# A fitted model's guesses for real and hypothetical materials

At the ML-r²SCAN level, SrBeAg₂P₂Au₂ (Pnma, No. 62) shows a total DOS at the Fermi energy of 0.13 per eV per atom.

At the ML-r²SCAN level, Ta₁₀Ga₆B (P-31m, No. 162) shows an estimated Eg^SOC of 0.0 eV.

According to ML-r²SCAN, LiGdNi₂As₂ (P-3m1, No. 164) has an interband ε2 at 0.5 eV of 38.

According to ML-r²SCAN, Sr₃Cu₄P₄ (Immm, No. 71) has a bulk modulus of 80 GPa.

According to ML-r²SCAN, Tb₃AgSnS₇ (P-4m2, No. 115) has a maximum longitudinal piezoelectric coefficient d33* of 17 pC/N.

According to ML-r²SCAN, RhNi₂Al₈ (C2/m, No. 12) has a maximum Drude plasma frequency of 5.3 eV.

At the ML-r²SCAN+rVV10 with HSE06 band edges level, the rhombohedral BaSiF₆(10-10)/orthorhombic Rb₂P₃(001) heterojunction shows a conduction band lineup (BaSiF₆ measured from Rb₂P₃) of 1.2 eV.

At the ML-PBE0 level, Hf₇Ru(As₂O₇)₈ (P1, No. 1) shows a calculated density of 4.5 g/cm^3.

According to ML-r²SCAN, BiSnO₃ (Pnma, No. 62) has a spin-orbit-corrected cohesive energy E_coh of 4.0 eV/atom.

At the ML-r²SCAN level, RhIr₂Ge₄ (R-3m, No. 166) shows a minimum unscreened plasma energy over polarizations of 4.0 eV.

At the ML-r²SCAN level, CuHgF4 (C2/c) (at 300 K) shows a median phonon group velocity (heat-carrying modes) of 1.7 km s⁻¹.

According to ML-r²SCAN, Na₂Ba₂B₁₀O₁₇(OH)₂ (C2, No. 5) has an estimated volume deformation potential of the minimum direct band gap of -5.9 eV.

According to ML-r²SCAN, CuGaW₂Se₈ (C2/c, No. 15) has a high-frequency polarizability α∞ of 52 Å³ per formula unit.

At the ML-r²SCAN+rVV10 level, Mn₄GeS₈ (F222, No. 22) shows a valence-band separation Ev1 − Ev2 of 0.08 eV.

According to ML-r²SCAN+rVV10, ScGaSn (C2221) has a total DOS at the Fermi energy of 0.40 per eV per atom.

According to ML-r²SCAN+U, Na2PtH2F8 (C2/m) has an electron effective mass along c of 4 m₀.

According to ML-r²SCAN, PdIrAu4 (Amm2) has an interband ε2 at 0.5 eV of 94.

According to ML-r²SCAN, W₃Ni₂Rh₂ (Cmmm, No. 65) has an optical reflectivity R at 633 nm of 64 %.

At the ML-r²SCAN with HSE06 band edges level, a PdBi₂/ZnO(10-10) Schottky contact (remark: this method failed a lab check) shows an EF − Ev at the interface of 2.4 eV.

According to ML-r²SCAN, NbCrP (Pnma, No. 62) has a Debye characteristic temperature from the first moment of the phonon spectrum of 507 K.

According to ML-r²SCAN, Ba₃YRhO₆ (R-3c, No. 167) has a highest Γ-point LO phonon wavenumber of 561 1/cm.

According to ML-r²SCAN and r²SCAN+rVV10, FrLaZnTe3 (Cmcm) has an optical refractive index of 2.4.

At the ML-r²SCAN+U level, C₂H₇Cl₂MnNO₂ (C2/c, No. 15) (evaluated at temperature T = 300 K) shows a frequency at which the normalised accumulated lattice thermal conductivity reaches 90% of 136 1/cm.

According to ML-r²SCAN, SrGd₂Al₂O₇ (I4/mmm, No. 139) has a F_vib(100 K) of 65 meV per atom.